Estimates for ideal, clean interfaces

Crystal  Method  Remark  Work of separation [J/m2]
K(110) coating on Si-terminated W$_{5}$Si$_{3}$(110)  estimated r2SCAN+rVV10  this method has passed no lab check, and failed one on pairs that react  1.04
cubic LuMg(110)/tetragonal Pd$_{4}$S(100) junction  estimated r2SCAN+rVV10  -  4.36
cubic TiN(100)/orthorhombic Hf$_{3}$AlN(021) junction  estimated r2SCAN+rVV10  -  2.72
cubic Ag(110)/orthorhombic TiGe$_{2}$(010) junction  estimated r2SCAN+rVV10  -  1.69
cubic AgBr(100)/trigonal SrZn$_{2}$P$_{2}$(10$\bar{1}$1) junction  estimated r2SCAN+rVV10  -  0.88
I4/mmm HfH2(101) on Fm-3m Ba2MgWO6(100)  estimated r2SCAN+rVV10  this method failed a lab check: work of separation  1.98
Pnma Pt2Ge3(201) on Fm-3m Co(100)  estimated r2SCAN+rVV10  -  3.49
Ga(010) coating on ZnTiO$_{3}$(10$\bar{1}$4)  estimated r2SCAN+rVV10  this method failed a lab check: a work of adhesion's change between two substrates  0.85
cubic HgPo(100)/hexagonal Pt$_{2}$Ge(10$\bar{1}$0) junction  estimated r2SCAN+rVV10  -  1.71
cubic CaF$_{2}$(110)/cubic Na$_{2}$Se(110) junction  estimated r2SCAN+rVV10  -  0.58
orthorhombic BaPd(010)/hexagonal Hf$_{5}$Ge$_{3}$(10$\bar{1}$1) junction  estimated r2SCAN+rVV10  -  1.78
cubic ScAl$_{3}$(110)/rhombohedral CaSnO$_{3}$(01$\bar{1}$2) junction  estimated r2SCAN+rVV10  this method failed a lab check: work of separation  2
cubic MgCu$_{2}$(110)/cubic BAs(110) junction  estimated r2SCAN+rVV10  this method failed a lab check: work of separation  2.16
monoclinic Ni$_{3}$Sn$_{4}$(20$\bar{1}$)/tetragonal V$_{3}$S(101) junction  estimated r2SCAN+rVV10  -  2.76
tetragonal Zr$_{9}$S$_{2}$(001)/orthorhombic NiSi(001) junction  estimated r2SCAN+rVV10  -  4.52
hexagonal WC(11$\bar{2}$0)/cubic BaTe(100) junction  estimated r2SCAN+rVV10  this method failed a lab check: work of separation  1.63
cubic Ag(110)/cubic ZnTe(110) junction  estimated r2SCAN+rVV10  this method failed a lab check: work of separation  0.82
orthorhombic Nb$_{2}$C(100)/tetragonal Cr$_{5}$B$_{3}$(101) junction  estimated r2SCAN+rVV10  -  4.9
Fm-3m Cu(100) on I-42d CuBS2(103)  estimated r2SCAN+rVV10  this method failed a lab check: work of separation  1.4
tetragonal NbRu(101)/orthorhombic Y$_{4}$C$_{5}$(010) junction  estimated r2SCAN+rVV10  -  3.66
hexagonal Co(10$\bar{1}$0)/orthorhombic InBr(010) junction  estimated r2SCAN+rVV10  this method failed a lab check: work of separation  1.05
P4/mmm CoPt(100) on R-3 La4Ti3O12(0001)  estimated r2SCAN+rVV10  this method failed a lab check: work of separation  1.39
orthorhombic RuB$_{2}$(110)/tetragonal CoSn$_{2}$(100) junction  estimated r2SCAN+rVV10  -  1.81
rhombohedral Al$_{2}$O$_{3}$(0001)/cubic K$_{2}$SiF$_{6}$(111) junction  estimated r2SCAN+rVV10  -  0.87
TiSi$_{2}$(010) [Fddd]/rhombohedral TeO$_{3}$(0001) junction  estimated r2SCAN+rVV10  this method failed a lab check: work of separation  5.51
tetragonal Fe$_{2}$B(211)/monoclinic TaTe$_{2}$(20$\bar{1}$) junction  estimated r2SCAN+rVV10  -  1.02
cubic YbPd(111)/trigonal CaMg$_{2}$As$_{2}$(10$\bar{1}$1) junction  estimated r2SCAN+rVV10  this method failed a lab check: work of separation  1.51
P4/mmm NbIr(101) on Pm-3m Ni3Ge(111)  estimated r2SCAN+rVV10  -  4.3
hexagonal Pt$_{2}$Si$_{3}$(0001)/cubic LaTe(100) junction  estimated r2SCAN+rVV10  -  2.02
cubic Pd(111)/hexagonal Li$_{3}$N(11$\bar{2}$0) junction  estimated r2SCAN+rVV10  this method failed a lab check: work of separation  2.51
cubic Mo(100)/tetragonal Ba$_{2}$PbO$_{4}$(001) junction  estimated r2SCAN+rVV10  this method failed a lab check: work of separation  2.61
cubic LuMg(100)/cubic Ta(100) junction  estimated r2SCAN+rVV10  -  2.93